monoclinic Zn3Ga4 in No. 12, Zn_Ga + Ga_Zn antisite pair, charge: 0; ML-r2SCAN; formation energy of a close antisite pair 0.1 eV
TaAg3 in I4/mmm, Ag and Ta on each other's sites, charge: 0; ML-r2SCAN; formation energy of a close antisite pair 1.0 eV